Learned estimates of DFT results for materials that may not exist (not first-principles results)

Calculations on Y3Pd3Zn2B [P-62m] with ML-r2SCAN meta-GGA yield a shear modulus of 30.5 GPa.